ML-r2SCAN+rVV10 gives AlOCl (C2/m) a m_e* of 0.44 m_0.
ML-DFT (r2SCAN) gives a (310)-oriented Yb2Cu2Ga surface (C2/c) an E_vac − E_F of 3.41 eV.
ML-HSE06 with spin-orbit coupling where it matters, averaged at 300 K, over all directions predicts that SrAg2SiS4 (I222) (carriers: holes) has a ⟨m_h*⟩ (HSE06) of 0.42 m_0.
ML-DFT (r2SCAN) predicts that a dilute S impurity in face-centered cubic Pt has a solution energy E_sol (elemental solute reference) of 1.76 eV.